| formula | symmetry | theory | estimated electronic band gap [eV] |
|---|---|---|---|
| In$_{3}$Sb$_{7}$Pb$_{2}$Cl$_{28}$ | P-1, No. 2 | ML-HSE06 | 3.40 |
| ScBP$_{2}$ | I-42d, No. 122 | ML-HSE06+D3 | 0.46 |